# Values estimated by a neural network (not calculations)

Crystal	Symmetry	Theory	Modulus of rigidity [GPa]
Y₃FeAg₂	P3̄1m	ML-r2SCAN meta-GGA	24.0
Hf₄AuP	I422	ML-r2SCAN meta-GGA	71